orthorhombic caesium tetrafluoroborate (101) surface (space group Pnma), from the bulk band edges
functional: ML-DFT (r2SCAN)
E_vac − E_VBM: 8.91 eV

triclinic barium hexafluorotitanate (010) surface (space group P-1), from the bulk band edges
functional: ML-DFT (r2SCAN)
E_vac − E_VBM: 9.46 eV

HfInAuO5 (space group C2/m), (111) surface, from the bulk band edges
functional: ML-DFT (r2SCAN)
E_vac − E_VBM: 6.79 eV

rhombohedral NaLuO2 (11-20) surface (space group R-3m), from the bulk band edges
functional: ML-hybrid DFT (HSE06)
E_vac − E_VBM: 5.45 eV

monoclinic lithium tetraiodoaluminate (001) surface (space group P21/c), from the bulk band edges
functional: ML-r2SCAN+rVV10
E_vac − E_VBM: 6.75 eV

Ba3Se2S (space group Immm), (103) surface, from the bulk band edges
functional: ML-r2SCAN+rVV10
E_vac − E_VBM: 4.59 eV

monoclinic Ag2Gd2SeO6 (102) surface (space group C2/m), from the bulk band edges
functional: ML-DFT (r2SCAN)
E_vac − E_VBM: 5.09 eV

monoclinic SiSnTeS (100) surface (space group Cc), from the bulk band edges
functional: ML-r2SCAN+rVV10
E_vac − E_VBM: 4.71 eV